Rough figures, taken from calculations and perturbed at random.

Checked the approximate r2SCAN+rVV10 with HSE06 band edges VBO (ZrNCl relative to LaOCl) for a bilayer with LaOCl on top of ZrNCl (remark: this method failed a lab check: barrier for holes) and got 0.70 eV.
Turning to a bilayer with HfS2 on top of MoO3 (remark: unreliable, as it has next to no gap; this method failed a lab check: barrier for holes), the approximate r2SCAN+rVV10 with HSE06 band edges VBO (MoO3 relative to HfS2) amounts to -2.2 eV.
For the VBO (SiH relative to PbI2) of a bilayer with PbI2 on top of SiH (remark: this method failed a lab check: barrier for holes), approximate r2SCAN+rVV10 with HSE06 band edges yields about 1.3 eV.
Property: VBO (GeS relative to In2Se3-tet); system: a bilayer with In2Se3-tet on top of GeS (remark: this method failed a lab check: barrier for holes); approximate r2SCAN+rVV10 with HSE06 band edges value: about 0.5 eV.
Approximate r2SCAN+rVV10 with HSE06 band edges predicts the VBO (MgAl2Se4 relative to WTeSe) for WTeSe on MgAl2Se4 (remark: this method failed a lab check: barrier for holes) to be about -0.1 eV.
Turning to a bilayer with In2Se3-tet on top of GaSe (remark: this method failed a lab check: barrier for holes), the approximate r2SCAN+rVV10 with HSE06 band edges VBO (GaSe relative to In2Se3-tet) amounts to -0.71 eV.
For a bilayer with SiH on top of ZrS3 (remark: this method failed a lab check: barrier for holes), the approximate r2SCAN+rVV10 with HSE06 band edges VBO (ZrS3 relative to SiH) is about -0.85 eV.
The approximate r2SCAN+rVV10 with HSE06 band edges data give the VBO (BiClTe relative to antimonene) for a bilayer with antimonene on top of BiClTe (remark: this method failed a lab check: barrier for holes) as about -0.82 eV.
Approximate r2SCAN+rVV10 with HSE06 band edges | a bilayer with SnS2 on top of CdPSe3 (remark: this method failed a lab check: barrier for holes) | VBO (CdPSe3 relative to SnS2) | about 0.75 eV
The approximate r2SCAN+rVV10 with HSE06 band edges result for the VBO (PdSe2 relative to PtSeTe) of PtSeTe on PdSe2 (remark: this method failed a lab check: barrier for holes) is -0.81 eV.
